Estimates, from a fitted model

Columns: ML-estimated Debye temperature [K]; ML-estimated mean atomic volume [Å³/atom]; ML-estimated enthalpy of formation [eV/atom]; ML-estimated highest phonon frequency [cm-1]; ML-estimated room-temperature thermal conductivity [W/(m K)]
Hf₀.₀₉Ta₀.₉₁: 248 18.55 -0.04 183 32.1
NbPRe: 339 14.40 -0.70 426 11.4
K2Ti2Sb2O: 194 24.3 -1.2 530 1.79
Pt₂S₂Sr: 211 20.0 -1.0 365 10.2
CuP₁₂Ru₄: 578 14.88 -0.52 513 11.8
LaNi₁₃: 399 12.41 -0.12 301 39.2
Cd4Cu6.65Ni0.35As: 242 15.09 -0.05 243 32.9
tetragonal SrAg₃.₁Si₀.₉ (I4/mmm): 221 21.1 -0.26 272 31.1